Machine-learning estimates for real and hypothetical materials (not calculations):

ML-r2SCAN meta-GGA gives VN on AlN(0001) an interfacial energy of 1.38 J/m².

ML-r2SCAN meta-GGA predicts that the Si(111)/RhO2 interface, with Zn segregated at the interface has an interfacial energy of -5.77 J/m².

ML-r2SCAN meta-GGA predicts that the AlN(0001)/Pt2Si interface has an interfacial energy of 1.84 J/m².

ML-r2SCAN meta-GGA gives the BeTe(110)/Mo2B interface an interfacial energy of 1.82 J/m².

ML-r2SCAN meta-GGA gives Sr5Si3 on SiGe(001) an interfacial energy of 0.00 J/m².

ML-r2SCAN meta-GGA gives the Si(100)/Mn2Ga5 interface an interfacial energy of 1.63 J/m².

ML-r2SCAN meta-GGA gives the Ga2AsP(001)/YAu interface an interfacial energy of -0.53 J/m².

ML-r2SCAN meta-GGA gives the 6H-SiC(0001)/Li interface an interfacial energy of 1.21 J/m².